Estimates, from a fitted model

ML-estimated energy of formation [eV per atom]:
Cu0.9108Ag0.0092Co2.07S4 | -0.50
KAs3 (I4/mcm) | -0.26
Rb3NO3W | -1.8
Mn4Ge6Ba6Cl2O21 | -2.5
Na4NCl | -0.77
Y2Ni6.5Pd0.5 | -0.41
Na2Sn3 | -0.20
Cr0.73Re0.27O2 | -2.1
Na3Ti10In6Ru6 | -0.40
SrIBr | -2.2
ZnAlFe | -0.21
Na2O13Sn6 | -2.0
Ga6SiGe2Te7 | -0.40
Rb3AlO3 | -2.3
NbAl0.94Ni1.06 | -0.46
WO | -1.1
Zr3Te5 (P6_3/mcm) | -1.1
SrBa(CO3)2 | -2.5
Cs3In0.74Bi1.26Br9 | -1.4
MgIn2Ni | -0.25
Cu3CrS3 | -0.49
FeAs2.6864P0.2336 | -0.22
Li2Ge3O7 | -2.1
SrCa2Hf3N6 | -1.7
O14Si3Sn2Sr4 | -3.0
Re2As (P63/mmc) | -0.06
Y3BO6 | -3.7
Gd0.8La0.2CoO2.968 | -2.6
GdCo | -0.17
GeAs2S4 | -0.24
Tl2PtCl4 | -0.9
PtBr2 | -0.32